Machine-learning estimates, not calculations

At the surrogate r2SCAN+rVV10 level, a Pt3Si (10-1)/ZnF2 (100) junction (remark: this method failed a lab check: work of separation) shows a W_sep of 0.65 J m⁻².

At the surrogate r2SCAN+rVV10 level, a ScRh3 (100)/Ta2B (101) junction shows a W_sep of 5.75 J m⁻².

According to surrogate r2SCAN+rVV10, Pnnm NiSb2(010) on I4/mmm Ca2ZnN2(001) (remark: this method failed a lab check: work of separation) has a W_sep of 0.72 J m⁻².

At the surrogate r2SCAN+rVV10 level, a ZrB12 (110)/BaPd (010) junction shows a W_sep of 2.23 J m⁻².

At the surrogate r2SCAN+rVV10 level, a MoSi2 (110)/Zr5Si3 (0001) junction shows a W_sep of 3.68 J m⁻².

At the surrogate r2SCAN+rVV10 level, P63/mmc BaAgSb(10-12) on Pnma PbBr2(101) shows a W_sep of 0.85 J m⁻².

According to surrogate r2SCAN+rVV10, an orthorhombic SrZrO3 (001)/trigonal GeO2 (10-11) junction has a W_sep of 1.93 J m⁻².

According to surrogate r2SCAN+rVV10, an α-W (100)/Mg (10-10) junction has a W_sep of 3.18 J m⁻².

According to surrogate r2SCAN+rVV10, I-42d CuInTe2(103) on Fm-3m LiF(100) has a W_sep of 0.13 J m⁻².

At the surrogate r2SCAN+rVV10 level, P63/mmc V2AlC(0001) on Pm-3n Nb3Ge(111) shows a W_sep of 4.28 J m⁻².

According to surrogate r2SCAN+rVV10, the Ir (111)/C-terminated antiperovskite-structured Ti3AlC (001) interface (remark: this method has passed no lab check, and failed one on pairs that react) has a W_sep of 4.6 J m⁻².

At the surrogate r2SCAN+rVV10 level, Ibam V6Si5(110) on P21/c MoO2(100) shows a W_sep of 2.09 J m⁻².

According to surrogate r2SCAN+rVV10, P6/mmm MgB2(10-11) on P63/mmc Hf(0001) has a W_sep of 3.85 J m⁻².

At the surrogate r2SCAN+rVV10 level, the Sb (0001)/molybdenum disilicide-structured MoSi2 (101) interface (remark: this method has passed no lab check, and failed one on pairs that react) shows a W_sep of 1.2 J m⁻².

At the surrogate r2SCAN+rVV10 level, a TlSbTe2 (10-14)/AlTaO4 (010) junction shows a W_sep of 0.64 J m⁻².

According to surrogate r2SCAN+rVV10, a Cs (100)/Ta (100) junction has a W_sep of 0.72 J m⁻².

At the surrogate r2SCAN+rVV10 level, a Mg (10-10)/Pt2Ge3 (100) junction shows a W_sep of 2.4 J m⁻².

At the surrogate r2SCAN+rVV10 level, a CoGa3 (001)/TiAl3 (001) junction shows a W_sep of 3.59 J m⁻².

According to surrogate r2SCAN+rVV10, the Ir (001)/anti-CdI2-structured Nb2C (01−12) interface (remark: this method has passed no lab check, and failed one on pairs that react) has a W_sep of 4.98 J m⁻².

According to surrogate r2SCAN+rVV10, a MgI2 (01-11)/SrCl2 (111) junction has a W_sep of 0.24 J m⁻².

According to surrogate r2SCAN+rVV10, an Ag (111)/BaSiN2 (010) junction (remark: this method failed a lab check: work of separation) has a W_sep of 0.61 J m⁻².

At the surrogate r2SCAN+rVV10 level, a Nb3Sn (110)/Cr3C2 (001) junction shows a W_sep of 4.67 J m⁻².

At the surrogate r2SCAN+rVV10 level, a VTc (111)/Y3TaO7 (110) junction (remark: this method failed a lab check: work of separation) shows a W_sep of 2.1 J m⁻².

According to surrogate r2SCAN+rVV10, a CaSe (100)/ZnTe (110) junction has a W_sep of 0.42 J m⁻².